At the ML-r²SCAN level, Ca₂Ga₃CuRh₃ (P3m1, #156) shows a plasma frequency ωp of 4.1 eV.